Values estimated by a neural network for possibly hypothetical materials (not first-principles results):

crystal & symmetry & functional & remark & result \\
\hline
junction between In$_{0.375}$Al$_{0.25}$Ga$_{0.375}$Sb and InGaSb (18.75% In), strained to InAs (001) & - & ML-HSE06 + spin-orbit coupling & this method failed a lab check & valence band offset ΔE$_{v}$ (positive if lower in In$_{0.1875}$Ga$_{0.8125}$Sb) -0.05 eV \\
CdSn$_{2}$As$_{2}$(0001) surface & R$\bar{3}$m & ML-r²SCAN+rVV10 & - & surface energy per unit area 0.50 J/m² \\
junction between In$_{0.5}$Al$_{0.125}$Ga$_{0.375}$As and Cd$_{0.4375}$Mg$_{0.5625}$S$_{0.4375}$Se$_{0.5625}$, strained to In$_{0.375}$Al$_{0.625}$As (001) & - & ML-HSE06 + spin-orbit coupling & this method failed a lab check & conduction band offset ΔE$_{c}$ (positive if lower in In$_{0.5}$Al$_{0.125}$Ga$_{0.375}$As) 0.34 eV \\
Fe$_{4}$Pd(103) surface & I4/mmm & ML-r²SCAN & - & vacuum work function 4.34 eV \\